Estimated by a model fitted to DFT

monoclinic Ga2O3 in No. 12, Cr hopping between interstitial positions, β-phase, charge state +4 by ML-estimated r²SCAN => migration barrier 1.16 eV